Every entry in this file is a machine-learned estimate of what the listed functional would return, not a calculated or measured result. Some random noise has been added.

The ML-estimated r2SCAN value of the bulk-to-interface segregation energy for an interface between ScGe and Si(110) containing Ti at an interstitial site (remark: an idealized interface) is -2.4 eV.
Using ML-estimated r2SCAN, we find that the interface segregation energy for N substituting for Si at the Si(110) face beneath a layer of Sn (remark: an idealized interface) is about -2.36 eV.
Our ML-estimated HSE06 estimate of the binding energy (energy released when two neutral defects form a neutral pair) for the S_i defect paired with Ga substituting for Si at nearest-neighbour distance in SiGe, ordered as zinc blende (the real alloy is random) is 0.62 eV.
For substitutional Al on the Si site at the interface between ZrGe and Si(111) (remark: an idealized interface), the segregation energy per atom (most stable interface position minus a position inside the semiconductor) at the ML-estimated r2SCAN level of theory is -1.1 eV.
If you need the binding energy (energy released when two neutral defects form a neutral pair) for the N_i defect and the Si vacancy in adjacent positions in the SiGe, ordered as zinc blende (the real alloy is random) lattice, ML-estimated HSE06 gives 2.29 eV.
The relaxed work of separation (cost per unit area of detaching the film, with the impurity on the more favourable face) that ML-estimated r2SCAN+rVV10 assigns to La2O3(0001) (A-type sesquioxide structure) coated with Mo(110), with 13.1 atoms of Ti per square nanometre at the boundary (remark: this method failed a lab check: a work of adhesion's change between two substrates) is 2.3 J/m2.
In ML-estimated HSE06, the binding energy associated with a single Br atom replacing Se adjacent to one Ag atom in place of a host W atom in monolayer WSe2 (remark: all defects neutral) is 2.2 eV.
With exchange and correlation described by ML-estimated HSE06, the interstitial detachment energy (cost of moving the added interstitial far from the cluster, all species neutral) for the complex formed when a single Cu interstitial joins a dopant-vacancy complex of composition AlV in germanium is about 2.4 eV.
The ML-estimated HSE06 binding energy (energy released when two neutral defects form a neutral pair) for the first-neighbour pair formed by In at a site normally held by Si and a single La atom replacing Si in SiGe, ordered as zinc blende (the real alloy is random) is 0.7 eV.
ML-estimated HSE06 puts the capture energy (drop in energy on adding one neutral interstitial to the neutral cluster) for the Zn3V complex in germanium after capturing an interstitial Cu atom at about 2.1 eV.
Entry for a film of Cu(111) on YTaO4(010) (M′-fergusonite structure) with 4.7 atoms of C per square nanometre at the interface (remark: not checked against measurements): ML-estimated r2SCAN work of separation = 0.3 J/m2.
Checked the ML-estimated r2SCAN segregation energy (final minus initial energy as the dopant leaves the semiconductor interior for the best interface site) for one Ru atom in an interstitial position where Ba (bcc) meets Si(001) (remark: an idealized interface) and got -1.4 eV.
[ML-estimated HSE06] The total binding energy for a complex of one vacancy and one Sn and three In on adjoining lattice sites in Si (Fd-3m) (remark: all defects neutral) is about 6.14 eV.
We consider Ta at a site normally held by Si directly beside a single Na interstitial in SiGe (F-43m), for which the ML-estimated HSE06 association energy (energy released on pairing, with all species neutral) is 0.6 eV.
The table lists the ML-estimated r2SCAN interface segregation energy for one Zn atom in an interstitial position at the plane of contact between Sr and Ge(111) (remark: an idealized interface) as -0.88 eV.
Evaluating the pair stabilization energy (energy saved by combining two neutral defects into a neutral complex) for the Na_La substitutional defect directly beside a single La vacancy in hexagonal La2O3 with ML-estimated HSE06 gives about -0.8 eV.
The ML-estimated r2SCAN number for the interfacial segregation energy (energy at the preferred interface site, taking the semiconductor interior as zero) of C at a site normally held by Si at the interface of Si(001) with an overlayer of Hf3Si2 (remark: an idealized interface) is -0.9 eV.
